Note: every value here is a machine-learned estimate of the named method's result; none was calculated or measured. Some random noise has been added.

Density functional theory with ML-estimated r2SCAN puts the segregation energy for one O atom in an interstitial position at an interface site in the Zr5Ge3/Ge(111) stack (remark: an idealized interface) at -2.2 eV.
At the ML-estimated HSE06 level, the neutral-pair binding energy (positive when the pair is more stable than its separate neutral parts) for substitutional Te on the O site and the Cl interstitial in adjacent positions in the rutile TiO2 lattice is 1.1 eV.
Question: For the Au_Mo substitutional defect and a single Mo vacancy on neighbouring sites in MoS2 (P63/mmc), what is the pair binding energy (neutral charge states, negative if unbound) in ML-estimated HSE06? Answer: about 0.8 eV.
For the Be-on-Si substitution at the interface between Hf4CuSi4 (relaxed from COD 7213544) and Si(110) (remark: an idealized interface), the segregation energy (best interface site versus semiconductor bulk, negative values favour pile-up) expected from ML-estimated r2SCAN is about -2.7 eV.
Within the ML-estimated HSE06 approximation, the pair binding energy for a pair of adjacent defects in zinc-blende InP comprising one Ni atom in an interstitial position and the H_P substitutional defect (remark: all defects neutral) takes the value about 1.9 eV.
For a system consisting of one Se atom in place of a host Si atom at the junction of LaC2 and Si(001) (remark: an idealized interface), the ML-estimated r2SCAN minimum segregation energy (interface minus semiconductor interior, at the most favourable site) is -2.8 eV.
We consider the Co(0001)/MgWO4(010) (wolframite structure) interface after the addition of S at a dose of 2.9e14 cm^-2 (remark: this method failed a lab check: a work of adhesion's change between two substrates), for which the ML-estimated r2SCAN+rVV10 interfacial work of separation is about 0.3 J/m2.
Here the pair dissociation energy (energy needed to split the neutral pair into isolated neutral defects) for Ca substituting for Ge in the first coordination shell of As on the Si sublattice in SiGe (F-43m) is given by ML-estimated HSE06 as 1.84 eV.
As for the Pd(001)-on-O-ended PtCoO2(0001) (delafossite structure) interface carrying 9.7 N atoms per square nanometre (remark: this method has passed no lab check, and failed one on pairs that react), the interfacial work of separation with ML-estimated r2SCAN+rVV10 comes out at 0.89 J/m².
In the ML-estimated r2SCAN+rVV10 description of a layer of Au(111) on a substrate of zircon-type YVO4(100) with F impurities at 6.7e14 cm⁻² sandwiched between them (remark: this method failed a lab check: a work of adhesion's change between two substrates), the relaxed work of adhesion is 1.31 J/m2.
ML-estimated r2SCAN puts the work of separation after relaxation for Pd(111)/α-MoB-type MoB(112) with Cl at a coverage of 3/4 ML between film and substrate (remark: not checked against measurements) at about 0.6 J/m².
Applied to substitutional Ti on the Si site directly beside Sr on the Si sublattice in Si, ML-estimated HSE06 gives the pair binding strength (energy by which the neutral pair lies below its separate neutral constituents) as 2.7 eV.
For Ta(110)/Sr-ended orthorhombic perovskite-type SrHfO3(101) with Si at 0.44 monolayer coverage between film and substrate (remark: not checked against measurements), the relaxed interfacial work of separation expected from ML-estimated r2SCAN is about 1.08 J/m².
Checked the ML-estimated HSE06 binding energy (separated minus paired, all defects neutral) for the nearest-neighbour configuration of the Pt-on-In substitution and an extra Mn atom between lattice sites in zinc-blende InP and got 1.5 eV.
